Formula	Space group	System	Method	Remark	Result
Li2 Na4 Np1 O6 Rb1	P$\bar{1}$, triclinic	-	ML-LDA	-	enthalpy of formation -2.1 eV atom⁻¹
Os(0001)/ML α-In$_{2}$Se$_{3}$ (octahedral In down)	-	-	ML-r2SCAN+rVV10 with HSE06 band edges	this method failed a lab check	E$_{c}$ − E$_{F}$ at the interface -0.2 eV
Fe15 Li6 O19	Pmm2, orthorhombic	at 300 K	ML-r2SCAN	-	monoisotopic lattice thermal conductivity 5 W/mK
LaCoRhGa2	P4/nmm	(001) surface	ML-r2SCAN	-	H adsorption energy (r2SCAN) -0.6 eV